Machine-learning estimates, not calculations

At the ML-estimated HSE06 level, an As atom occupying an O site next to a Ni atom at an interstitial site in theta-Al2O3 (space group C2/m) (remark: shallow levels aren't counted) shows a +4/+3 level below the conduction band minimum of 6.16 eV. According to ML-estimated r2SCAN, the +2 state of Re atom at an interstitial site in InGaZnO4 (ordered crystalline) has a rate-limiting migration barrier of 1.28 eV. At the surrogate HSE06 level, Ba substituting for Mo and a single P atom replacing S on neighbouring sites in 2H-MoS2 (space group P63/mmc) shows a binding energy of the complex formed via Ba_Mo(-1) + P_S(-1) → Ba_Mo–P_S(-2) of -0.03 eV. At the ML-estimated r2SCAN level, Be-site W with an adjacent Be vacancy [-1] in BeO (space group P63mc) (wurtzite) shows a hopping barrier for long-range diffusion of 2.67 eV.